Approximate values from a learned model for possibly hypothetical materials

Q: What does ML-r2SCAN give for Au1 Cu1 Hf4 (space group P4/mmm)?
A: The electron-phonon resistivity at 300 K is 31.9 μΩ-cm.

Task: estimate the ML-r2SCAN result for NbVC2 (space group Amm2).
Answer: electron-phonon resistivity at 300 K 43.1 μΩ-cm

Q: What does ML-PBEsol with spin–orbit coupling give for FeB3Pt6Au3S2 (space group P4mm)?
A: The electron-phonon resistivity at 300 K is 23.5 μΩ-cm.

Task: estimate the ML-r2SCAN result for Sc5IrGa4 (space group P4/mmm).
Answer: electron-phonon resistivity at 300 K 32.0 μΩ-cm

Task: estimate the ML-PBEsol result for Bi2 Ga9 In1 Zr21 (space group Pmc2$_1$).
Answer: electron-phonon resistivity at 300 K 144 μΩ-cm

Q: What does ML-PBEsol give for In1 O2 Ti4 V1 (space group Immm)?
A: The electron-phonon resistivity at 300 K is 74 μΩ-cm.

Task: estimate the ML-PBEsol result for Ni4 Pt9 Sr1 (space group I4/mcm).
Answer: electron-phonon resistivity at 300 K 29.8 μΩ-cm

Task: estimate the ML-r2SCAN result for Ge1 N1 V3 (space group Cmcm).
Answer: electron-phonon resistivity at 300 K 62 μΩ-cm